Machine-learning estimates, not calculations

monoclinic HfO2 (P21/c), Cu on Hf's site next to interstitial F / surrogate HSE06 (remark: shallow levels aren't counted) / triple acceptor level (2-/3-) above Ev 2.72 eV
4H-SiC, substitutional Ru impurity at the Si site paired with a substitutional Ta impurity at the Si site (Ru(Si)–Ta(Si)) / surrogate HSE06 (remark: shallow levels aren't counted) / acceptor level (0/1-) above Ev 2.43 eV
cubic Y2O3 (Ia-3), F on O's site next to Nb on Y's site / estimated HSE06 (remark: shallow levels aren't counted) / double donor level (2+/1+) above Ev 3.76 eV
α-Al2O3, substitutional As impurity at the O site paired with the N interstitial (As(O)–N(i)) / ML-estimated HSE06 (remark: shallow levels aren't counted) / double donor level (2+/1+) above Ev 2.51 eV